Estimated by a model fitted to DFT

Q: What does ML-predicted r²SCAN+rVV10 give for F-43m BN(100) with a C2/c BiVO₄(010) overlayer?
A: The work of separation is 2.68 J/m².

Task: estimate the ML-predicted r²SCAN+rVV10 result for Pnma CoB(001) with an I4/mmm Pt₂Si(100) overlayer.
Answer: work of separation 3.7 J/m²

Q: What does ML-predicted r²SCAN+rVV10 give for Na(110) on MoC(10−11) (tungsten carbide structure) (remark: this method has passed no lab check, and failed one on pairs that react)?
A: The work of separation is 1.32 J/m².

Q: What does ML-predicted r²SCAN+rVV10 give for Tl(0001) bonded to B-ended ScB₂(0001) (aluminium diboride structure) (remark: this method has passed no lab check, and failed one on pairs that react)?
A: The work of separation is 1.96 J/m².

Q: What does ML-predicted r²SCAN+rVV10 give for P-6m2 MoP(10-11) on Fm-3m VN(100)?
A: The work of separation is 2.32 J/m².

Q: What does ML-predicted r²SCAN+rVV10 give for I-4 Cu2ZnGeTe4(100) on F-43m InP(100)?
A: The work of separation is 1.81 J/m².

Q: What does ML-predicted r²SCAN+rVV10 give for Pm-3m Ni3Ge(111) on C2/m In2Ge2O7(010) (remark: this method failed a lab check: work of separation)?
A: The work of separation is 1.51 J/m².

Task: estimate the ML-predicted r²SCAN+rVV10 result for Cmc2₁ MoP₂(010) with a C2/m CuAl(10-1) overlayer.
Answer: work of separation 1.76 J/m²

Task: estimate the ML-predicted r²SCAN+rVV10 result for P4/mmm MnIr(110) with an I4₁/amd YSi₂(103) overlayer.
Answer: work of separation 3.83 J/m²

Q: What does ML-predicted r²SCAN+rVV10 give for Pnma MoO₃(100) with a Pnma CaH₂(011) overlayer?
A: The work of separation is 0.92 J/m².

Q: What does ML-predicted r²SCAN+rVV10 give for I4₁/amd Mo₂N(101) with an I-43m Pd₁₆S₇(110) overlayer?
A: The work of separation is 4.53 J/m².

Task: estimate the ML-predicted r²SCAN+rVV10 result for Ir(001) on TaN(11−20) (ε-TaN structure) (remark: this method has passed no lab check, and failed one on pairs that react).
Answer: work of separation 2.95 J/m²

Task: estimate the ML-predicted r²SCAN+rVV10 result for Cmcm Ta₃N₅(110) with a Fd-3m ZrW₂(100) overlayer (remark: this method failed a lab check: work of separation).
Answer: work of separation 3.51 J/m²

Task: estimate the ML-predicted r²SCAN+rVV10 result for Fm-3m HfN(100) with a R-3c Ni₃C(11-23) overlayer.
Answer: work of separation 3.19 J/m²

Task: estimate the ML-predicted r²SCAN+rVV10 result for Zn(0001) bonded to Al-ended V₂AlC(0001) (211 MAX structure) (remark: this method has passed no lab check, and failed one on pairs that react).
Answer: work of separation 1.7 J/m²

Task: estimate the ML-predicted r²SCAN+rVV10 result for I-42d CuInS₂(103) with a P6₃/mmc Ru(10-11) overlayer (remark: this method failed a lab check: work of separation).
Answer: work of separation 3.09 J/m²

Q: What does ML-predicted r²SCAN+rVV10 give for R-3m RbTbSe₂(10-14) with a P4/mbm V₃B₂(110) overlayer (remark: this method failed a lab check: work of separation)?
A: The work of separation is 1.81 J/m².

Q: What does ML-predicted r²SCAN+rVV10 give for F-43m BN(110) on F-43m CdTe(100)?
A: The work of separation is 0.29 J/m².

Task: estimate the ML-predicted r²SCAN+rVV10 result for Immm V3B4(001) on Pnma TiB(101).
Answer: work of separation 4.71 J/m²

Q: What does ML-predicted r²SCAN+rVV10 give for Cmcm Fe3Al2Si4(021) on Fm-3m Ir(110)?
A: The work of separation is 5.06 J/m².

Q: What does ML-predicted r²SCAN+rVV10 give for P-6m2 NbN(10-10) with a Pm-3m SrHg(100) overlayer?
A: The work of separation is 2.21 J/m².

Q: What does ML-predicted r²SCAN+rVV10 give for Fd-3m Ge(110) with a P6/mmm ThIr₅(10-10) overlayer (remark: this method failed a lab check: work of separation)?
A: The work of separation is 3.53 J/m².

Task: estimate the ML-predicted r²SCAN+rVV10 result for Pm-3m Ni₃Ge(111) with a P6₃/mcm Y₅Ge₃(0001) overlayer.
Answer: work of separation 2.77 J/m²

Task: estimate the ML-predicted r²SCAN+rVV10 result for P42/mnm CoGa3(100) on Fm-3m HoTe(100).
Answer: work of separation 1.73 J/m²

Q: What does ML-predicted r²SCAN+rVV10 give for P-3m1 MgO₂H₂(0001) with a P-3m1 Cs₂PtC₂(11-20) overlayer?
A: The work of separation is 0.4 J/m².

Task: estimate the ML-predicted r²SCAN+rVV10 result for Cd(0001) bonded to AlN(11−20) (wurtzite structure) (remark: this method failed its lab check).
Answer: work of separation 0.85 J/m²

Q: What does ML-predicted r²SCAN+rVV10 give for P6₄22 TaSi₂(10-10) with a Pm-3m ZrRu(110) overlayer?
A: The work of separation is 4.52 J/m².

Task: estimate the ML-predicted r²SCAN+rVV10 result for I41md NbAs(001) on Fm-3m Au(100).
Answer: work of separation 3.46 J/m²

Task: estimate the ML-predicted r²SCAN+rVV10 result for Pnma NdRhO₃(100) with a Pnma ZrGe(110) overlayer (remark: this method failed a lab check: work of separation).
Answer: work of separation 3.49 J/m²

Q: What does ML-predicted r²SCAN+rVV10 give for I-42m Cu₂CdSnTe₄(001) with a Fm-3m Mg₂Ge(110) overlayer?
A: The work of separation is 0.8 J/m².

Task: estimate the ML-predicted r²SCAN+rVV10 result for P4/nmm SrTiN₂(001) with a Pm-3m LuMg(100) overlayer (remark: this method failed a lab check: work of separation).
Answer: work of separation 2.22 J/m²

Task: estimate the ML-predicted r²SCAN+rVV10 result for Pmmn Cu3Ge(001) on I4/mcm Fe2B(001).
Answer: work of separation 3.3 J/m²